Source of all values: a machine-learned model estimating the named method's output, not calculations or measurements. Some random noise has been added.

In the ML-predicted r2SCAN description of a film of Au(111) on rock salt-structured KCl(001) with 6.0 Cl atoms per square nanometre at the interface (remark: not checked against measurements), the relaxed interfacial work of separation is 0.1 J m-2.
For the Al(111)/rock salt-structured HfC(110) interface with B at an areal density of 8.8 nm^-2 (remark: this method has passed no lab check, and failed one on pairs that react), the film-substrate work of separation (including relaxation, with the impurity remaining on the surface where it is more stable) at the ML-predicted r2SCAN+rVV10 level of theory is 1.73 J m-2.
In ML-predicted r2SCAN+rVV10, the relaxed work of separation associated with Co(0001) deposited over H at 4.9 atoms per nm² on SiO2(0001) (quartz type) (remark: this method failed a lab check: a work of adhesion's change between two substrates) is 0.4 J m-2.
Applied to a layer of Ga(010) on a substrate of rutile-structured MgF2(100) with F at a coverage of 1.36 ML sandwiched between them (remark: this method failed a lab check: a work of adhesion's change between two substrates), ML-predicted r2SCAN+rVV10 gives the separation energy per unit area (after relaxation, impurity kept on the side that minimizes the energy) as 0.6 J m-2.
With the ML-predicted r2SCAN+rVV10 functional, the film-substrate work of separation (including relaxation, with the impurity remaining on the surface where it is more stable) for the In(101)/TaN(110) (rock salt type) junction incorporating 1.1e15 B atoms per square centimetre (remark: this method has passed no lab check, and failed one on pairs that react) works out to 1.5 J m-2.
Modelling the Rh(001)/B-ended aluminium diboride-structured NbB2(0001) interface with 1.0e15 atoms/cm² of C (remark: not checked against measurements) with ML-predicted r2SCAN, one finds that the interfacial work of separation (both surfaces relaxed, impurity retained by the one that binds it more strongly) is 1.3 J m-2.
Method: ML-predicted r2SCAN; property: work of separation (relaxed separated slabs minus the joined interface, per unit area, with the impurity on its preferred side); structure: the Pt(111)/B-type pentoxide-structured Nb2O5(111) interface with 4.0 atoms of C per square nanometre (remark: not checked against measurements); value: about 0.4 J m-2.
Based on ML-predicted r2SCAN+rVV10, the relaxed adhesion energy (work per area to split the interface, minimized over which surface keeps the impurity) for an overlayer of Au(111) on V-ended cubic perovskite-structured SrVO3(001) with 1.1e15 atoms/cm² of B at the buried interface (remark: this method has passed no lab check, and failed one on pairs that react) is estimated at 2.0 J m-2.
At the ML-predicted r2SCAN level, the impurity-modified work of separation for the Ni(001)/SiC(110) (zinc blende type) interface with a sheet density of 9.3e14 Si atoms per cm² (remark: not checked against measurements) is 2.74 J m-2.
At the ML-predicted r2SCAN level, the separation energy per unit area (after relaxation, impurity kept on the side that minimizes the energy) for the TiAl(101)/olivine-structured BeAl2O4(101) interface after the addition of Al at a coverage of 1/3 ML (remark: not checked against measurements) is 1.3 J m-2.
For an interface holding 9.6 atoms of N per square nanometre between Au(111) and A-type sesquioxide-structured La2O3(0001) (remark: not checked against measurements), we find the ML-predicted r2SCAN relaxed film-substrate work of separation to be 0.0 J m-2.
Turning to orthorhombic perovskite-structured NaTaO3(120) coated with Pd(001), with 0.90 ML of Mn at the boundary (remark: this method failed a lab check: a work of adhesion's change between two substrates), the ML-predicted r2SCAN+rVV10 relaxed adhesion energy (work per area to split the interface, minimized over which surface keeps the impurity) amounts to 1.9 J m-2.
ML-predicted r2SCAN+rVV10 | NiAl(110) bonded to N-ended TaN(11-21) (ε-TaN type) with Si at a coverage of 0.33 ML in between (remark: this method has passed no lab check, and failed one on pairs that react) | work of separation | 2.5 J m-2
